Surrogate-model predictions

[ML-predicted r2SCAN+rVV10] Pt6Si5 (001)/RbErO2 (0001) junction (remark: this method failed a lab check: work of separation): work of separation = 0.7 J/m^2
[ML-predicted r2SCAN+rVV10] CrB4 (101)/Bi2TeO6 (010) junction (remark: this method failed a lab check: work of separation): work of separation = 2.9 J/m^2